Compound; Space group; Theory; Electronic dielectric constant
ordered PbZr0.2Ti0.8O3; No. 35; ML-HSE; 5.57
yttrium molybdate; No. 167; ML-r²SCAN; 2.87